# Estimates from a network trained on simulations for real and hypothetical materials (not simulated directly)

Cs3TaH8 [#15] by ML-DFT (r2SCAN) → electron effective mass m* 1.18 m0
Cu3TaSe4 (110) [P-43m]/Ag2SO4 (001) [Fddd] heterojunction by ML-r2SCAN+rVV10 with HSE06 band edges → valence band offset (Cu3TaSe4 relative to Ag2SO4) 1.23 eV
LaOs2/β-Ga2O3 (100) interface by ML-r2SCAN with HSE06 band edges (remark: this method failed a lab check) → Schottky barrier to the conduction band 0.10 eV
amorphous SiO2/HfO2 with an oxide layer of 75% Nb and 25% Zr by ML-DFT (r2SCAN) (remark: a learned potential made the glass; this method failed a lab check; the HfO2 is largely crystalline) → ΔVT -0.163 V
KTbPdO3 [P-1] by ML-DFT (r2SCAN) → bulk modulus 84 GPa
rutile-type ZnF2 (100)–V (110) interface by ML-r2SCAN+rVV10 with HSE06 band edges → Schottky barrier to the conduction band 1.25 eV
ReAlGe [#63], missing Re atom (V_{Re}), in the growth that favours it most by ML-r2SCAN with HSE06 band edges (remark: further charges may be stable) → defect formation energy with EF halfway between the VBM and CBM 2.02 eV
CsRbGeSe3 [#12] by ML-HSE06 with spin-orbit coupling where it matters, averaged at 300 K, over all directions → average hole effective mass (HSE06) 2.23 m0
Er5Si3/Si (001) interface, with Te segregated at the interface by ML-DFT (r2SCAN) → specific interface energy γi 0.34 J/m^2
CaMg5Sb4 [#164], (0001) surface plane by ML-r2SCAN+rVV10 → VBM depth below vacuum 4.07 eV
Y15Ga3Te5Se10 [#111] by ML-DFT (r2SCAN) → resistivity ρ at 300 K 48 μΩ-cm
In0.1875Ga0.8125N/GaN on Al0.4375Ga0.5625N(0001) by ML-HSE06 + SOC (remark: this method failed a lab check) → conduction band offset (GaN relative to In0.1875Ga0.8125N) 0.56 eV